Surrogate-model predictions

I4/mmm HfH2(101) on P63/mmc TaS2(0001)
functional: surrogate r²SCAN+rVV10
work of separation: 2.42 J/m²

NbIr (110) [P4/mmm] on top of Pd20Te7 (01-12) [R-3]
functional: surrogate r²SCAN+rVV10
work of separation: 3.72 J/m²

Ir(111) on Sn-ended Zr2SnC(0001) (211 MAX structure)
functional: surrogate r²SCAN+rVV10
remark: this method has passed no lab check, and failed one on pairs that react
work of separation: 3.81 J/m²

Nb2Se3 (10-1) [P2_1/m] on top of boron nitride (110) [F-43m]
functional: surrogate r²SCAN+rVV10
remark: this method failed a lab check: work of separation
work of separation: 0.34 J/m²